Neural-network predictions for real and hypothetical materials (not first-principles results)

* trinickel nitride (Ni3N) in I-4, neutral vacant Ni site, nickel-rich environment: ML-r²SCAN ΔE_f 0.51 eV
* potassium trifluoroberyllate (KBeF3) in P2_12_12_1: ML-r²SCAN (remark: without LO-TO splitting) highest Γ-point phonon frequency 952 cm⁻¹
* Rh(001) on NaTaO3(001) (orthorhombic perovskite structure): ML-r2SCAN+rVV10 with HSE06 band edges electron Schottky barrier 0.75 eV
* SrNdSbS4 in Pnma: ML-r2SCAN+rVV10 formation enthalpy -1.71 eV/atom
* hafnium dioxide (HfO2) in P2_1/c, vacant Hf site, at the chemical potential limit most favorable to the defect: ML-r2SCAN with HSE06 band edges (remark: further charges may be stable) midgap formation energy 2.69 eV
* cubic CdS(110) on an orthorhombic ScAlN2(110) [wurtzite (10-10)] substrate: ML-r2SCAN+rVV10 with HSE06 band edges valence band offset E_v(CdS) − E_v(ScAlN2) -0.03 eV
* Ag2HgGeS4 in I-42m, neutral vacant S site, sulfur-rich environment: ML-r²SCAN ΔE_f 1.55 eV
* orthorhombic MoO3(100) on an orthorhombic SiS2(010) substrate: ML-r2SCAN+rVV10 with HSE06 band edges valence band offset E_v(MoO3) − E_v(SiS2) -2.08 eV